Estimated by a model fitted to DFT

[surrogate HSE06] monoclinic HfO2, interstitial Cu atom as a nearest neighbour of Mo at a site normally held by Hf: energy released by the reaction Mo_Hf(-1) + Cu_i(+1) → Mo_Hf–Cu_i(0) = 0.77 eV
[estimated HSE06] A-type La2O3, 1NN complex of the F_O substitutional defect with Ti substituting for La: fixed-charge binding energy (q = 0) = 0.4 eV
[ML-HSE06] 4H-SiC, As_C substitutional defect and a single C atom replacing Si side by side: complex binding energy with E_F at mid-gap = 1.23 eV
[surrogate HSE06] wurtzite AlN, yttrium atom occupying an aluminum site beside substitutional strontium on the aluminum sublattice: energy lowering upon pairing, Sr_Al(0) + Y_Al(0) → Sr_Al–Y_Al(0) = 0.05 eV
[surrogate HSE06] monoclinic ZrO2 (space group P21/c), Re atom occupying a Zr site next to Ti at a Zr site: binding energy (positive if they attract) (Re_Zr(0) + Ti_Zr(0) → Re_Zr–Ti_Zr(0)) = 0.26 eV
[ML-predicted HSE06] hafnon, HfSiO4, Fe-on-Si substitution and Sb occupying one Si site side by side: pair binding energy at total charge +3 = -0.61 eV
[ML-predicted HSE06] cuprite Cu2O, C on the Cu site paired with a Na_Cu substitution: fixed-charge binding energy for C_Cu(-1) + Na_Cu(0) → C_Cu–Na_Cu(-1) = 0.54 eV
[ML-estimated HSE06] rhombohedral perovskite LaAlO3, single N atom replacing O with As occupying one Al site as its nearest neighbour: binding energy (positive if they attract) (As_Al(+2) + N_O(-1) → As_Al–N_O(+1)) = 1.2 eV
[ML-HSE06] β-Ga2O3 (space group C2/m), As_O-Cu_Ga complex: binding energy (Fermi level at mid-gap) = 2.48 eV
[ML-HSE06] zinc-blende InP (space group F-43m), V_P vacancy next to an extra, interstitial O atom: pair binding energy (v_P(+1) + O_i(0) → v_P–O_i(+1)) = 1.2 eV
[ML-HSE06] diamond, N atom at an interstitial site beside Al in place of one C atom: binding energy (positive if they attract) (Fermi level at the valence band's top) = 2.41 eV
[surrogate HSE06] antiferrodistortive SrTiO3, single Sr vacancy directly beside Fe on the Ti sublattice: binding energy (attraction positive) for Fe_Ti(0) + v_Sr(-2) → Fe_Ti–v_Sr(-2) = -0.04 eV